crystal & symmetry & system & theory & remark & result \\
\hline
FeF$_{4}$ (iron fluoride) & #155 & - & ML-PBEsol+U & without LO-TO splitting & highest phonon wavenumber at q = 0 (without LO–TO splitting) 677 cm-1 \\
YF$_{3}$ (yttrium fluoride) & #176 & Mg substituting for Y (MgY) & ML-r²SCAN with HSE06 band edges & further charges may be stable & acceptor ionization energy (0/−1) 2.98 eV \\